Calculated results with some random noise added

According to approximate HSE06, In substituting for Ga next to a H_i interstitial in wurtzite GaN has a binding energy for In_Ga(0) + H_i(+1) → In_Ga–H_i(+1) of 0.46 eV. According to approximate HSE06, the C-on-Al substitution paired with the Cl-on-O substitution at nearest-neighbour distance in alpha-Al2O3 (R-3c) (remark: C_Al–Cl_O can rearrange into a lower defect) has a binding energy, neutral complex from neutral partners of 4.79 eV. At the approximate HSE06 level, As on C's site next to interstitial H in C (Fd-3m) shows an energy released by the reaction As_C(+1) + H_i(0) → As_C–H_i(+1) of -0.38 eV. According to approximate HSE06, a vacant Sb site beside the Ga vacancy in zinc-blende GaSb (F-43m) (remark: v_Sb can rearrange into a lower defect) has a binding energy, neutral complex from neutral partners of 2.13 eV. At the approximate HSE06 level, the N_O-V_Zn complex in B4 ZnO (remark: N_O–v_Zn can rearrange into a lower defect) shows a stabilization energy of the pair in N_O(0) + v_Zn(-2) → N_O–v_Zn(-2) of 0.69 eV. According to approximate HSE06, the Ga_Hf-Si_Hf complex in HfZrO4 (Pc) (an ordered alloy) has a binding energy (positive if they attract) (Ga_Hf(-1) + Si_Hf(0) → Ga_Hf–Si_Hf(-1)) of 0.86 eV. At the approximate HSE06 level, a nearest-neighbor pair of magnesium in place of one aluminum atom and fluorine in place of one oxygen atom in rhombohedral perovskite LaAlO3 shows a neutral-state association energy of 5.15 eV. According to approximate HSE06, Ga on Si's site next to Pt on Si's site in silicon has a binding energy of the complex formed via Ga_Si(-1) + Pt_Si(+1) → Ga_Si–Pt_Si(0) of 0.89 eV. At the approximate HSE06 level, a P_Ge substitution next to an extra, interstitial O atom in SiGe, ordered as zinc blende (the real alloy is random) shows a binding energy (positive if they attract) (between neutral defects) of -0.02 eV. According to approximate HSE06, interstitial O in the first coordination shell of a single Ti atom replacing Hf in monoclinic HfO2 (P21/c) has a reaction energy gain for Ti_Hf(0) + O_i(+2) → Ti_Hf–O_i(+2) of 0.79 eV. At the approximate HSE06 level, the V_O defect as a nearest neighbour of substitutional Sn on the Ga site in InGaZnO4 (P2/m) (an ordered alloy) shows a binding energy with the Fermi level at mid-gap of -0.91 eV. According to approximate HSE06, the Al_Si-N_O complex in HfSiO4 (I41/amd) has an association energy for Al_Si(-1) + N_O(-1) → Al_Si–N_O(-2) of -1.36 eV.